Estimates, from a fitted model

Columns: ML-estimated band gap [eV]; ML-estimated heat conductivity [W/(m K)]; ML-estimated atomic volume [Å³ per atom]; ML-estimated fusion temperature [kelvins]; ML-estimated shear modulus [GPa]
Eu0.9Ca0.1ClF: 3.48 1.52 19.5 1300 26
Rb0.6Tl0.4HoSe2 (space group R-3m): 2.11 1.10 29 1600 24
Hf0.17Ti0.83S2 (space group P-3m1): 0.78 3.97 19.7 1400 29
CaSrSiSe4: 3.07 1.03 27 1400 19
Cs2BaMg2F8: 9.48 1.12 17.3 1100 22
Na2Ca3Re3H29: 4.28 2.06 9.5 670 19
Mn3Ni2O8: 1.50 5.3 9.8 1700 79
Si0.99Ge0.01: 1.11 64 20 1600 63
RhBiSe4: 0.71 2.04 23 1100 24
NdSmO3: 4.90 2.08 15.2 2500 65
Ba2.01Sn0.99O4: 3.86 2.91 16.3 2000 56
MgHg3Te4: 0.42 0.96 33 970 14
BaAlSe3 (space group P212121): 2.72 0.67 29 1300 15
Cs2Ti0.79Sn0.21Br6: 1.71 0.378 35 830 6.0
YIrSe3O6: 2.64 2.73 15.5 1100 28
KLiS0.08Se0.92: 3.31 2.06 24 1100 16
BaZn0.75Ni0.25AsF: 0.94 1.56 21 1400 31
MnSbS3: 1.45 1.47 22 980 21
Sn0.96Zr0.04O2: 3.95 57 11.9 2100 100
ZnBiSe3: 1.10 0.76 26 990 17
Mg2Ge0.3Si0.7: 0.75 3.99 21 1300 48
Sr7.957Ge2.043Bi7.949Pb0.05Se24: 0.70 0.467 28 1200 20
CsY(TeO3)2 (space group Pnma): 3.70 1.18 18.8 1200 19
Ba2AsSbS5: 1.95 0.71 28 1100 17